Neural-network predictions for possibly hypothetical materials.

ML-r2SCAN+rVV10 with HSE06 band edges predicts that Pt3Sn(111) on LaScO3(100) (orthorhombic perovskite structure) has a Schottky barrier height for electrons of 3.02 eV.